Estimated by a model fitted to DFT

Formula & Theory & Remark & Work of separation [J/m²] \\
\hline
AlB2-type ThNi$_2$ (0001)/hexagonal ZrNi$_3$ (0001) interface & ML-predicted r²SCAN+rVV10 & - & 4.1 \\
rhombohedral CuGaO$_2$ (01$\bar{1}$2)/cubic PbSe (110) interface & ML-predicted r²SCAN+rVV10 & - & 0.81 \\
P63/mmc ZrNi3(0001) on P63/mmc InSe(0001) & ML-predicted r²SCAN+rVV10 & this method failed a lab check: work of separation & 1.32 \\
I4/mmm TiGa3(001) on Cmc21 Bi2SiO5(110) & ML-predicted r²SCAN+rVV10 & this method failed a lab check: work of separation & 1.88 \\
cubic ZrRu (100)/cubic TaIr$_3$ (100) interface & ML-predicted r²SCAN+rVV10 & - & 5.33 \\
fcc Pd (100)/pyrite-type PdAs$_2$ (110) interface & ML-predicted r²SCAN+rVV10 & - & 3.09 \\
cubic LuRh$_2$ (111)/cubic YMg (100) interface & ML-predicted r²SCAN+rVV10 & - & 3.74 \\
hexagonal Pd$_2$Si (10$\bar{1}$0)/hexagonal Pm (0001) interface & ML-predicted r²SCAN+rVV10 & - & 3.58 \\
hexagonal Ru (10$\bar{1}$0)/tetragonal ScVO$_4$ (101) interface & ML-predicted r²SCAN+rVV10 & this method failed a lab check: work of separation & 1.61 \\
Pm-3m Ni3Ge(111) on Fm-3m Co(100) & ML-predicted r²SCAN+rVV10 & - & 3.97 \\
B2 VTc (110)/trigonal Zr$_5$Te$_6$ (10$\bar{1}$1) interface & ML-predicted r²SCAN+rVV10 & - & 2.14 \\
cubic CdTe (111)A/cubic InSb (111)A interface & ML-predicted r²SCAN+rVV10 & - & 0.67 \\